Estimates, from a fitted model

ML-estimated elastic constant C44 [GPa]:
Ho0.768Tm0.192Te is 14.2
tetragonal FeCaGe (space group P4/nmm, No. 129) is 43.7
K3NaCr2Te8 is 6.8
Eu3Ba5O12 is 35.7
Al2Ge3Mg3O12 is 86
NdLi is 19.9
Ni2Ti is 90
Lu6Mg3CdS13 is 35.0
Ni0.1Co0.9 is 121
FeCu3 is 79
BaBeTe2 is 19.7
Sb7P3 is 31.2
PbMg0.22Nb0.78O3 is 59
Al3Sr is 38.2
Fe2SO6 is 49.9
Ag0.972O0.028 is 44.5